At the ML-r2SCAN+U level, BaCu3O2 in F-43m shows an estimated least direct gap of 0.86 eV.

At the ML-r2SCAN+rVV10 level, ZnRu2S5 in Pca21 shows an estimated least direct gap of 0.79 eV.

At the ML-r2SCAN level, AuGe12La3Si16 in R-3 shows an estimated least direct gap of 0.45 eV.

At the ML-r2SCAN+rVV10 level, Mg7Sc2Te10 in Pca21 shows an estimated least direct gap of 1.64 eV.

At the ML-r2SCAN level, Bi5Ca4Mg6Nb5O30 in Pnma shows an estimated least direct gap of 2.94 eV.

At the ML-r2SCAN+rVV10 level, MoRb2S4V in C2 shows an estimated least direct gap of 0.72 eV.

According to ML-r2SCAN, GdIn3O6 in Ia-3 has an estimated least direct gap of 2.09 eV.

According to ML-HSE06, PoS6Sc6Te2 in R3m has an estimated least direct gap of 1.17 eV.